Predictions of a model fitted to DFT.

- cubic Ca₃Al₃N (space group Fd-3m): ML-DFT-r2SCAN imaginary relative permittivity (2nk) at 633 nm 19.6
- hexagonal CrCuSiAg (space group P6₃/m): ML-DFT-r2SCAN imaginary relative permittivity (2nk) at 633 nm 19.4
- IrGaO2 (space group R-3m): ML-DFT-r2SCAN imaginary relative permittivity (2nk) at 633 nm 3.9
- Sr2Ag4Cr3 (space group Fmmm): ML-DFT-r2SCAN imaginary relative permittivity (2nk) at 633 nm 15.8
- Cr3Sn (space group Pm-3n): ML-DFT-r2SCAN imaginary relative permittivity (2nk) at 633 nm 18.4
- WPdCo2 (space group R-3): ML-DFT-r2SCAN imaginary relative permittivity (2nk) at 633 nm 32.5
- U4As2NO3 (space group Amm2): ML-DFT-r2SCAN imaginary relative permittivity (2nk) at 633 nm 10.6
- Mo2Ni2Zr (space group P4/mbm): ML-DFT-r2SCAN imaginary relative permittivity (2nk) at 633 nm 29.7
- rhombohedral ZrNi₄Ga₂Si (space group R-3m): ML-DFT-r2SCAN imaginary relative permittivity (2nk) at 633 nm 16.0
- cubic HfMn₄S₈ (space group F-43m): ML-DFT-r2SCAN imaginary relative permittivity (2nk) at 633 nm 6.1
- LaPd2BaGe (space group P4/nmm): ML-DFT-r2SCAN imaginary relative permittivity (2nk) at 633 nm 11.9
- YScPd2Si4 (space group Amm2): ML-DFT-r2SCAN imaginary relative permittivity (2nk) at 633 nm 18.2